Calculated results with some random noise added

approximate HSE06 predicts that a N_i interstitial beside a tin atom occupying a gallium site in α-GaN has an energy lowering upon pairing, Sn_Ga(+1) + N_i(-1) → Sn_Ga–N_i(0) of 0.48 eV.
approximate HSE06 gives the N_B-O_N pair in bulk hexagonal BN a distance of the +1/0 level below the conduction band of 3.35 eV.
approximate HSE06 gives S on O's site next to interstitial F in α-quartz SiO2 (remark: F_i can rearrange into a lower defect) a pair binding energy (S_O(+1) + F_i(0) → S_O–F_i(+1)) of 2.83 eV.
approximate HSE06 predicts that carbon on the oxygen site paired with carbon on the oxygen site in baddeleyite (ZrO2) (remark: a level of C_O–C_O may be missing) has a binding energy with pair and constituents neutral of 4.87 eV.
approximate r2SCAN predicts that interstitial Pd in the 0 charge state in SiGe (ordered zinc-blende) has a rate-limiting migration barrier (in all three dimensions) of 0.78 eV.
approximate HSE06 gives a complex of a C_O substitution and Zn substituting for Al in alpha-Al2O3 (remark: C_O–Zn_Al(-3) has rearranged away from the named sites) an association energy for C_O(-2) + Zn_Al(-1) → C_O–Zn_Al(-3) of -0.12 eV.
approximate HSE06 gives Y at a site normally held by Hf paired with a single Sn atom replacing Hf at nearest-neighbour distance in monoclinic HfO2 a binding energy (positive if they attract) (Sn_Hf(0) + Y_Hf(-1) → Sn_Hf–Y_Hf(-1)) of 0.1 eV.
approximate HSE06 gives Hf on In's site next to a vacancy of In in bixbyite In2O3 (Ia-3) a binding energy with pair and constituents neutral of 1.39 eV.